Neural-network predictions for known or invented materials:

We ran ML-r2SCAN on InAl2Si (space group No. 212) and found that its universal anisotropy is 0.35.
We ran ML-r2SCAN on Cd4O3S (space group No. 121) and found that its r2SCAN gap without SOC is 0.34 eV.
We ran ML-r2SCAN on Na3Zn4 (space group R-3m) and found that its atomisation energy per atom is 1.67 eV atom⁻¹.
When Mg2TlGe (space group P21/m) is calculated with ML-r2SCAN, the imaginary dielectric function ε_2 (interband only) at 3 eV is 19.7.